1. 1L-WS₂ contacted by NiTe₂: ML-r²SCAN+rVV10 with HSE06 band edges (remark: this method failed a lab check) n-SBH 0.84 eV
2. monolayer PdS2 on Sn(100): ML-r²SCAN+rVV10 with HSE06 band edges (remark: this method failed a lab check) n-SBH 0.48 eV
3. 1L-PdSe₂ contacted by W(100): ML-r²SCAN+rVV10 with HSE06 band edges (remark: this method failed a lab check) n-SBH 1.27 eV
4. 1L-InSe contacted by Ru(101̄0): ML-r²SCAN+rVV10 with HSE06 band edges (remark: this method failed a lab check) n-SBH 1.02 eV
5. 1L-WSi₂N₄ contacted by As(011̄2): ML-r²SCAN+rVV10 with HSE06 band edges (remark: this method failed a lab check) n-SBH 1.42 eV
6. 1L-HfS₂ contacted by Mg(101̄0): ML-r²SCAN+rVV10 with HSE06 band edges (remark: this method failed a lab check) n-SBH 0.25 eV
7. monolayer MoSe2 on VTe2: ML-r²SCAN+rVV10 with HSE06 band edges (remark: this method failed a lab check) n-SBH 1.03 eV
8. 1L-PbI₂ contacted by Pd(111): ML-r²SCAN+rVV10 with HSE06 band edges (remark: this method failed a lab check) n-SBH 0.66 eV
9. 1L-PtTe₂ contacted by Cd(101̄0): ML-r²SCAN+rVV10 with HSE06 band edges (remark: this method failed a lab check) n-SBH 0.66 eV
10. monolayer PtS2 on Ni(111): ML-r²SCAN+rVV10 with HSE06 band edges (remark: this method failed a lab check) n-SBH 1.24 eV
11. monolayer ZrS2 on ZrC(100): ML-r²SCAN+rVV10 with HSE06 band edges (remark: this method failed a lab check) n-SBH 0.27 eV
12. monolayer ZrS2 on NiSi2(110): ML-r²SCAN+rVV10 with HSE06 band edges (remark: this method failed a lab check) n-SBH 0.35 eV
13. 1L-MoS₂ contacted by TiSe₂: ML-r²SCAN+rVV10 with HSE06 band edges (remark: this method failed a lab check) n-SBH 1.24 eV
14. 1L-α-In₂Se₃ (octahedral In down) contacted by Td-MoTe₂: ML-r²SCAN+rVV10 with HSE06 band edges (remark: this method failed a lab check) n-SBH -0.18 eV
15. monolayer GeSe on Pd(100): ML-r²SCAN+rVV10 with HSE06 band edges (remark: this method failed a lab check) n-SBH 0.84 eV
16. 1L-SnSe contacted by Co(101̄0): ML-r²SCAN+rVV10 with HSE06 band edges (remark: this method failed a lab check) n-SBH 0.52 eV
17. 1L-HfSe₂ contacted by Tl(0001): ML-r²SCAN+rVV10 with HSE06 band edges (remark: this method failed a lab check) n-SBH 0.18 eV
18. 1L-SnS contacted by Ni(100): ML-r²SCAN+rVV10 with HSE06 band edges (remark: this method failed a lab check) n-SBH 0.69 eV
19. monolayer MoSSe (S side down) on Y(0001): ML-r²SCAN+rVV10 with HSE06 band edges (remark: this method failed a lab check) n-SBH 0.57 eV
20. 1L-SnO contacted by Pt(110): ML-r²SCAN+rVV10 with HSE06 band edges (remark: this method failed a lab check) n-SBH 2.16 eV
21. monolayer WS2 on Ag(100): ML-r²SCAN+rVV10 with HSE06 band edges (remark: this method failed a lab check) n-SBH 0.49 eV
22. 1L-HfS₂ contacted by Td-WTe₂: ML-r²SCAN+rVV10 with HSE06 band edges (remark: this method failed a lab check) n-SBH 0.24 eV
23. 1L-WSe₂ contacted by Pt(110): ML-r²SCAN+rVV10 with HSE06 band edges (remark: this method failed a lab check) n-SBH 1.02 eV
24. 1L-PbI₂ contacted by RhTe₂: ML-r²SCAN+rVV10 with HSE06 band edges (remark: this method failed a lab check) n-SBH 0.78 eV